Surrogate-model predictions

Within estimated DFT-HSE06, In_Si-Sn_Si in ZrSiO4 [I41/amd] (remark: shallow levels aren't counted) is found to have a (1+/0) CTL above the VBM of 0.3 eV. Within surrogate DFT-HSE06, F_O-Na_Ge in alpha-quartz GeO2 is found to have a binding energy of the complex (F_O[1+] + Na_Ge[3−] ⇌ (F_O–Na_Ge)[2−], positive if bound) of 3.72 eV. Ba migration by the interstitial mechanism in SiC [P63mc] (4H, charge +2) was studied in ML-estimated DFT-HSE06, where its migration barrier equals 1.92 eV. Fe migration by the interstitial mechanism in HfO2 [P21/c] (monoclinic, charge 0) was studied in ML-predicted DFT-r2SCAN, where its migration barrier equals 2.33 eV. Within ML-predicted DFT-HSE06, Mg_Si-Nb_Si in α-quartz SiO2 [P3221] is found to have a binding energy of the complex (neutral defects, positive if bound) of 4.24 eV. Within surrogate DFT-HSE06, C_Ga-Te_As in ZB GaAs (remark: shallow levels aren't counted) is found to have a (2+/0) CTL above the VBM of 0.64 eV. Within ML-estimated DFT-HSE06, Se_N-Si_N in beta-Si3N4 (remark: shallow levels aren't counted) is found to have a (0/2−) CTL above the VBM of 4.93 eV. Al_Ga-N_O in β-Ga2O3 was studied in ML-DFT-HSE06 (remark: shallow levels aren't counted), where its (2+/1+) CTL above the VBM equals 1.05 eV. Within ML-predicted DFT-HSE06, Y on Hf's site next to a vacancy of Hf in HfZrO4 [Pc] (an ordered alloy) is found to have a binding energy of the complex (Y_Hf[1−] + V_Hf[2−] ⇌ (Y_Hf–V_Hf)[3−], positive if bound) of 0.05 eV. Fe on Al's site next to interstitial vanadium (V, which isn't a vacancy) in alpha-Al2O3 [R-3c] was studied in ML-predicted DFT-HSE06, where its binding energy of the complex (Fe_Al[0] + vanadium_i[1+] ⇌ (Fe_Al–vanadium_i)[1+], positive if bound) equals 1.76 eV. Within estimated DFT-HSE06, In_La-Na_i in A-La2O3 is found to have a binding energy of the complex (In_La[0] + Na_i[1+] ⇌ (In_La–Na_i)[1+], positive if bound) of 0.38 eV. Within ML-DFT-HSE06, Ga_Zn-Sc_Zn in zincite (ZnO) is found to have a binding energy of the complex (p-type limit, EF = Ev, positive if bound) of -0.46 eV. Within estimated DFT-HSE06, N_i-Si_i in diamond cubic Si [Fd-3m] (remark: shallow levels aren't counted) is found to have a (1+/1−) CTL above the VBM of 1.09 eV. Within estimated DFT-HSE06, Hf_Ga-Mo_Ga in hexagonal GaN is found to have a binding energy of the complex (neutral defects, positive if bound) of 0.34 eV. Within ML-estimated DFT-HSE06, Zn on Ge's site next to a vacancy of Ge in diamond-cubic Ge [Fd-3m] is found to have a binding energy of the complex (EF = Ev + Eg/2, positive if bound) of 0.74 eV. Within estimated DFT-HSE06, As_Zr-C_i in monoclinic ZrO2 [P21/c] is found to have a binding energy of the complex (As_Zr[1−] + C_i[0] ⇌ (As_Zr–C_i)[1−], positive if bound) of 1.89 eV. Within ML-predicted DFT-r2SCAN, H diffusing interstitially in anatase TiO2 [I41/amd] (-1 charge state) is found to have a migration barrier of 0.72 eV. Ca on Sc's site next to W on Sc's site in cubic Sc2O3 [Ia-3] was studied in ML-estimated DFT-HSE06 (remark: shallow levels aren't counted), where its (2−/3−) CTL above the VBM equals 5.69 eV. Vacancy-mediated F diffusion on the Ti sublattice in rock salt TiN [Fm-3m] was studied in ML-DFT-r2SCAN, where its migration barrier equals 3.63 eV. As_N-Y_Al in wurtzite AlN [P63mc] was studied in ML-estimated DFT-HSE06 (remark: shallow levels aren't counted), where its (2+/1+) CTL above the VBM equals 1.02 eV. N_O-S_O in bixbyite In2O3 was studied in ML-predicted DFT-HSE06, where its binding energy of the complex (N_O[3+] + S_O[2+] ⇌ (N_O–S_O)[5+], positive if bound) equals -0.35 eV. Within ML-predicted DFT-r2SCAN, W diffusing interstitially in rhombohedral LaAlO3 [R-3c] (+3 charge state) is found to have a migration barrier of 2.93 eV. Within estimated DFT-HSE06, Lu_In-V_In in zinc blende InP [F-43m] (remark: shallow levels aren't counted) is found to have a (1−/2−) CTL above the VBM of 0.7 eV. Within ML-DFT-HSE06, Mg on Sr's site next to interstitial vanadium (V, which isn't a vacancy) in tetragonal SrTiO3 [I4/mcm] is found to have a binding energy of the complex (EF = Ev + Eg/2, positive if bound) of 0.58 eV.